Within ML-r2SCAN+rVV10, C12H12BF2P3O (No. 2) is found to have an electron effective mass of 4.8 m_e.
Within ML-r2SCAN+rVV10, Ge12H10O2PbS2 (No. 1) is found to have an electron effective mass of 0.67 m_e.
Within ML-r2SCAN+rVV10, C4H14Cl4N2Pd (No. 14) is found to have an electron effective mass of 2.37 m_e.
CaCu2Ti8O19 (No. 1) was studied in ML-DFT-r2SCAN, where its electron effective mass equals 16.5 m_e.
Within ML-DFT-r2SCAN, Na4Ge (No. 198) is found to have an electron effective mass of 0.151 m_e.
Cs2CdZn2S4 (No. 12) was studied in ML-r2SCAN+rVV10, where its electron effective mass equals 0.32 m_e.
Within ML-DFT-r2SCAN, BaCa3Ag8S8 (No. 14) is found to have an electron effective mass of 0.29 m_e.
Within ML-r2SCAN+U, MgGeF6 (No. 225) is found to have an electron effective mass of 0.62 m_e.
B2CrPu3O12 (No. 12) was studied in ML-DFT-r2SCAN, where its electron effective mass equals 6.1 m_e.
Na3PtRh3O8 (No. 166) was studied in ML-DFT-r2SCAN, where its electron effective mass equals 1.14 m_e.
Within ML-r2SCAN+U, AlVSiIrO8 (No. 2) is found to have an electron effective mass of 7.8 m_e.
MgGa2TeS6 (No. 15) was studied in ML-DFT-r2SCAN, where its electron effective mass equals 0.79 m_e.
C7H9N3S (No. 14) was studied in ML-r2SCAN+rVV10, where its electron effective mass equals 4.6 m_e.
Sr3Ga2(SeO3)6 (No. 167) was studied in ML-DFT-r2SCAN, where its electron effective mass equals 2.05 m_e.
Within ML-r2SCAN+rVV10, Tl2Ag7SnGe14Sb7S45 (No. 4) is found to have an electron effective mass of 1.30 m_e.
Within ML-DFT-r2SCAN, KNbGa2O6 (No. 4) is found to have an electron effective mass of 1.35 m_e.